Machine-learning estimates, not calculations

Crystal & Method & Remark & Reversible work per unit area to separate the interface into two free surfaces [J m-2] \\
\hline
Be(0001) on a fluorite-structured CoSi$_2$(111) substrate & ML-r2SCAN+rVV10 & this method has passed no lab check, and failed one on pairs that react & 2.6 \\